Machine-learning estimates, not calculations

Crystal & Functional & Remark & Result \\
\hline
CuBSe2(101) (I-42d)/BaTiO3(110) (P4mm) stack & ML-r2SCAN+rVV10 & - & work of separation (WoS) 1.09 J/m² \\
V3Sb(111) (Pm-3n)/LaPd3(111) (Pm-3m) stack & ML-r2SCAN+rVV10 & - & work of separation (WoS) 2.83 J/m² \\
Mo(110) (Im-3m)/CaSnO3(01-12) (R-3) stack & ML-r2SCAN+rVV10 & this method failed a lab check: work of separation & work of separation (WoS) 2.24 J/m² \\
Fm-3m YPo(100) on Pnma PbCl2(100) & ML-r2SCAN+rVV10 & this method failed a lab check: work of separation & work of separation (WoS) 0.48 J/m² \\
CrB(111) (Cmcm)/Ni3Sn4(100) (C2/m) stack & ML-r2SCAN+rVV10 & - & work of separation (WoS) 3.2 J/m² \\
CaSnO3(10-14) (R-3)/La2O3(110) (Ia-3) stack & ML-r2SCAN+rVV10 & - & work of separation (WoS) 1.46 J/m² \\
Ba5Sb4(100) (Cmce)/CuNbO3(110) (C2/m) stack & ML-r2SCAN+rVV10 & - & work of separation (WoS) 1.39 J/m² \\
Ni(110) (Fm-3m)/SrP(10-10) (P-62m) stack & ML-r2SCAN+rVV10 & this method failed a lab check: work of separation & work of separation (WoS) 2.59 J/m² \\
Pd20Te7(11-20) (R-3)/La2O3(0001) (P-3m1) stack & ML-r2SCAN+rVV10 & this method failed a lab check: work of separation & work of separation (WoS) 0.85 J/m² \\
RbI(110) (Fm-3m)/IrAs3(110) (Im-3) stack & ML-r2SCAN+rVV10 & - & work of separation (WoS) 0.55 J/m² \\
I4/mmm TiH2(112) on R-3m CsICl2(10-11) & ML-r2SCAN+rVV10 & this method failed a lab check: work of separation & work of separation (WoS) 1.85 J/m² \\
YSb(100) (Fm-3m)/OsSi(100) (P213) stack & ML-r2SCAN+rVV10 & this method failed a lab check: work of separation & work of separation (WoS) 2.28 J/m² \\
Ccce AuSn4(110) on I4/mmm Ba3In2O6(001) & ML-r2SCAN+rVV10 & this method failed a lab check: work of separation & work of separation (WoS) 0.91 J/m² \\
BaZnOS(001) (Cmcm)/PbClF(001) (P4/nmm) stack & ML-r2SCAN+rVV10 & - & work of separation (WoS) 0.49 J/m² \\
Nb5N6(0001) (P63/mcm)/NbGa3(001) (I4/mmm) stack & ML-r2SCAN+rVV10 & - & work of separation (WoS) 2.22 J/m² \\
SrO(100) (Fm-3m)/HgCdTe2(100) (P-4m2) [zincblende (110)] stack & ML-r2SCAN+rVV10 & - & work of separation (WoS) 0.43 J/m² \\
MgO(001) with a Pb(111) overlayer & ML-r2SCAN+rVV10 & this method failed a lab check: a work of adhesion's change between two substrates & interfacial cleavage energy 0.43 J/m² \\
BaPd(010) (Cmcm)/In(110) (I4/mmm) stack & ML-r2SCAN+rVV10 & - & work of separation (WoS) 1.27 J/m² \\
Sr3Ti2O7(001) (I4/mmm)/ZnAl2Se4(100) (I-4) stack & ML-r2SCAN+rVV10 & - & work of separation (WoS) 0.3 J/m² \\
TeO2(101) with a RuAl(110) overlayer & ML-r2SCAN+rVV10 & this method failed a lab check: a work of adhesion's change between two substrates & interfacial cleavage energy 1.25 J/m² \\
I41md NbAs(001) on P63/mmc Ho(10-10) & ML-r2SCAN+rVV10 & - & work of separation (WoS) 3.53 J/m² \\
CoPt(100) (P4/mmm)/TbN(100) (Fm-3m) stack & ML-r2SCAN+rVV10 & this method failed a lab check: work of separation & work of separation (WoS) 2.8 J/m² \\
Nd(0001) (P63/mmc)/CrB4(001) (Pnnm) stack & ML-r2SCAN+rVV10 & - & work of separation (WoS) 3.36 J/m² \\
Mo(111) (Im-3m)/Cu2MgSiSe4(010) (Pmn21) stack & ML-r2SCAN+rVV10 & this method failed a lab check: work of separation & work of separation (WoS) 2.21 J/m² \\